Machine-learning estimates, not calculations

| crystal | theory | remark | work of separation [J/m²] |
|---|---|---|---|
| orthorhombic Fe3C (010)/orthorhombic BeSiN2 (010) | surrogate r2SCAN+rVV10 | this method failed a lab check: work of separation | 3.53 |
| CoAl (110)/SiO2 (111) (α-cristobalite structure) interface | surrogate r2SCAN+rVV10 | this method failed a lab check: a work of adhesion's change between two substrates | 1 |